Formula; Space group; Functional; Remark; Highest phonon wavenumber at q = 0 (without LO–TO splitting) [cm⁻¹]
cubic CaCu3Ga2Sb2O12; Pn-3, cubic; ML-r2SCAN; without LO-TO splitting; 728
monoclinic LiBaMnS3; P2_1/m, monoclinic; ML-r2SCAN+rVV10; without LO-TO splitting; 409
monoclinic La2CoCrO6; P2_1/c, monoclinic; ML-r2SCAN+U; without LO-TO splitting; 681
tetragonal Cd2GeTe4; I-4, tetragonal; ML-r2SCAN+rVV10; without LO-TO splitting; 223
hexagonal Sr2PH5C6N8; P6_3/mmc, hexagonal; ML-r2SCAN; without LO-TO splitting; 3502
triclinic K3Li2MnGeAt3O13; P-1, triclinic; ML-r2SCAN; without LO-TO splitting; 719
CaTe; F-43m; ML-r2SCAN+rVV10; without LO-TO splitting; 187
tetragonal silver aluminum sulfide (AgAlS2); P4_2/m, tetragonal; ML-r2SCAN+rVV10; without LO-TO splitting; 506
tetragonal Hf6AuS16; I4/mmm, tetragonal; ML-r2SCAN+rVV10; without LO-TO splitting; 460
orthorhombic MnAuNO; Fmmm, orthorhombic; ML-HSEsol; without LO-TO splitting; 1095
triclinic FeTi(PO4)2; P1, triclinic; ML-r2SCAN+rVV10; without LO-TO splitting; 1175
Nd2Te3O12; P-3m1; ML-r2SCAN; without LO-TO splitting; 823